Crystal & Space group & Method & k-linear conduction-band spin-splitting coefficient [eV Å] \\
\hline
triclinic C$_{10}$H$_{16}$F$_{6}$N$_{10}$O$_{2}$Ge & P$\bar{1}$ & ML-r2SCAN with spin–orbit coupling & 0.0000 \\